{"compound": "ceria", "space_group": "P4_2/mnm, #136", "method": "ML-r2SCAN meta-GGA", "estimated band gap with SOC [eV]": 1.97}
{"compound": "(111) Cs2KGe3F12 surface", "space_group": "C2/c, #15", "system": "from the bulk band edges", "method": "ML-HSE06 hybrid DFT", "electron affinity (EA) [eV]": 1.84}
{"compound": "Cu3ZnMg4O12", "space_group": "I4mm, #107", "method": "ML-r2SCAN+U", "spin polarization ratio at the Fermi level [%]": 37}
{"compound": "CsK2GeF7", "space_group": "P3, #143", "method": "ML-r2SCAN+rVV10", "net magnetization [μB/atom]": 0.000}